Surrogate-model predictions

When Ir2Si(010) [Pnma]/Ti2O(01-11) [P-3m1] is calculated with ML-estimated r2SCAN+rVV10, the work of separation is 4.5 J/m².